# Properties predicted by machine learning for possibly hypothetical materials

When the Ni_Mg + Mg_Ni antisite pair in NiMg2N2 (space group P-3m1, #164) (charge: 0) is calculated with ML-r2SCAN, the energy to exchange two nearby atoms is 1.8 eV.
We ran ML-r2SCAN on the Zn_Mo + Mo_Zn antisite pair in Zn3MoO6 (space group R3, #146) (charge: 0) and found that its energy to exchange two nearby atoms is 2.1 eV.
We ran ML-r2SCAN on Ti and Ge on each other's sites in Ti2Cr3Ge (space group P63/mmc) (charge: 0) and found that its energy to exchange two nearby atoms is 1.0 eV.
When P and Nb on each other's sites in Y2Nb6Co4P7 (space group P-3) (charge: 0) is calculated with ML-r2SCAN, the energy to exchange two nearby atoms is 4.1 eV.